Task: estimate the ML-r2SCAN+rVV10 result for Pt₃Sn(111) on a β-gallia-type Ga₂O₃(010) substrate (remark: this method failed a lab check).
Answer: work of interfacial separation per unit area 1.70 J m-2

Q: What does ML-hybrid DFT (HSE06) give for NaAlTeO₅ in C2/c?
A: The estimated bandgap is 4.23 eV.

Task: estimate the ML-hybrid DFT (HSE06) result for glassy Si₃₂Sc₄.₄O₄₉.₆N₁₄ (remark: a learned potential made the glass).
Answer: estimated electronic gap counting tail states 4.54 eV

Task: estimate the ML-DFT (r2SCAN) result for glassy Si₂₃.₈Al₁₄.₆O₄₅.₆N₁₆ (remark: a learned potential made the glass).
Answer: ΔE_f -2.42 eV per atom